# Neural-network predictions for materials that may not exist (not simulated directly)

Calculations on Tl2SnTeO6 [P-31c, no. 163] with ML-r2SCAN+rVV10 yield a stiffness coefficient c33 of 38 GPa.
Calculations on Re5Sb4 [I4/mmm, no. 139] with ML-DFT-r2SCAN yield a stiffness coefficient c33 of 192 GPa.